# Values estimated by a neural network for known or invented materials

a-(MgO)0.563(Al2O3)0.149(SiO2)0.287 by an ML model of a learned potential => density 2.76 g/cm3
IrTi/hafnium silicate by ML-DFT-r2SCAN (remark: a learned potential made the glass; this method failed a lab check) => effective work function 4.17 eV